Surrogate-model predictions

cubic ZrRu(100)/cubic Mo3Si(100) junction / ML-predicted r2SCAN+rVV10 / work of separation 4.77 J/m^2
β-W(111)/hexagonal NbSe2(0001) junction / ML-predicted r2SCAN+rVV10 / work of separation 2.94 J/m^2
cubic HoTe(100)/proustite Ag3AsS3(11-20) junction / ML-predicted r2SCAN+rVV10 (remark: this method failed a lab check: work of separation) / work of separation 1.06 J/m^2
Pm-3m LaZn(100) on Cmcm NiB(111) / ML-predicted r2SCAN+rVV10 / work of separation 2.91 J/m^2
cubic TaC(100)/NaTl-type LiGa(111) junction / ML-predicted r2SCAN+rVV10 / work of separation 1.32 J/m^2
P-31m Ta2N(0001) on P42/mnm IrO2(101) / ML-predicted r2SCAN+rVV10 / work of separation 6.13 J/m^2
fcc Cu(100)/cubic CsPbBr3(110) junction / ML-predicted r2SCAN+rVV10 (remark: this method failed a lab check: work of separation) / work of separation 0.65 J/m^2
cubic LaAlO3(110)/cubic CdTe(110) junction / ML-predicted r2SCAN+rVV10 / work of separation 0.46 J/m^2